Machine-learning estimates, not calculations

| compound | theory | remark | work of separation (WoS) [J/m²] |
|---|---|---|---|
| P4/nmm ZrS(001) on R-3m RbSmO2(0001) | surrogate r2SCAN+rVV10 | this method failed a lab check: work of separation | 0.21 |